Predictions of a model fitted to DFT (not calculations):

| Formula | Space group | System | Method | Formation energy [eV] |
|---|---|---|---|---|
| trigonal TiSe2 | P-3m1, trigonal | neutral titanium monovacancy (V_{Ti}), titanium chemical potential at its upper limit | ML-r²SCAN+rVV10 | 5.78 |